The numbers that follow are not calculations or measurements: all are machine-learned estimates of what the specified method would give. Some random noise has been added.

Applied to B on a host lattice site at the NbIr/Si (001) interface (remark: an idealized interface), estimated r2SCAN meta-GGA gives the energy of segregation (dopant at the optimal interface site minus dopant in the semiconductor) as -1.5 eV.
With the estimated r2SCAN meta-GGA functional, the dopant segregation energy for the Ti_i defect located at the Si (111)/Hf$_5$Ge$_3$ (Mn5Si3 type) boundary (remark: an idealized interface) works out to -2.3 eV.
What does estimated r2SCAN meta-GGA give for the segregation energy (minimum dopant energy over interface sites minus its energy within the semiconductor) of the Fe interstitial at the TaYO$_4$/Si (001) interface (remark: an idealized interface; a learned potential made the glass)? about -0.17 eV.
Estimated r2SCAN meta-GGA predicts the segregation energy (negative when the best interface site is more stable than a site inside the semiconductor) for the Cu interstitial where LaSn$_3$ meets Si (110) (remark: an idealized interface) to be -2.2 eV.
Here the energy of segregation (dopant at the optimal interface site minus dopant in the semiconductor) for substitutional P placed at the Ti$_3$Rh$_5$-on-Si (111) interface (remark: an idealized interface) is given by estimated r2SCAN meta-GGA as -0.6 eV.
The estimated r2SCAN meta-GGA functional places the segregation energy (minimum dopant energy over interface sites minus its energy within the semiconductor) for the Pt interstitial located at the Si (110)/HfGe boundary (remark: an idealized interface) at -3.02 eV.
As for a single Ge atom replacing Si at the buried interface of NbRh$_3$-covered Si (001) (remark: an idealized interface), the segregation energy (best interface site versus semiconductor bulk, negative values favour pile-up) with estimated r2SCAN meta-GGA comes out at -0.1 eV.
Applied to an interface between WGe$_2$ (MoSi2 type) and Ge (111) containing Sn occupying one Ge site (remark: an idealized interface), estimated r2SCAN meta-GGA gives the interfacial segregation energy as -0.7 eV.
Estimated r2SCAN meta-GGA puts the segregation energy (dopant energy at the best interface site minus that inside the semiconductor) for an extra N atom between lattice sites at the interface between Y$_3$Si$_5$ (AlB2 type with ordered vacancies) and Ge (001) (remark: an idealized interface) at -2.56 eV.
The predicted dopant segregation energy (positive if the dopant prefers the semiconductor interior to every interface site) for Cr at an interstitial site where Sc$_3$Si$_5$ (AlB2 type with ordered vacancies) meets Si (001) (remark: an idealized interface), using estimated r2SCAN meta-GGA, is about -1.89 eV.
[estimated r2SCAN meta-GGA] The segregation energy (dopant energy at the best interface site minus that inside the semiconductor) for the alpha-FeSi$_2$/Si (001) heterointerface hosting the Mo_i defect (remark: an idealized interface) is -2.5 eV.
The predicted best-site segregation energy for C on a host lattice site at the boundary between Si (001) and a film of YGa$_6$ (remark: an idealized interface), using estimated r2SCAN meta-GGA, is about -0.4 eV.
The estimated r2SCAN meta-GGA value of the segregation energy (dopant energy at the best interface site minus that inside the semiconductor) for a single Al interstitial placed at the Ni$_3$Sn$_4$-on-Si (001) interface (remark: an idealized interface) is -2.31 eV.
